Machine-learning estimates, not calculations

zinc-blende InP in F-43m, Nb on In's site next to Sn on In's site by ML-estimated hybrid DFT (HSE06) (remark: shallow levels aren't counted) => charge-state transition level (1+/2+) referenced to the VBM 0.72 eV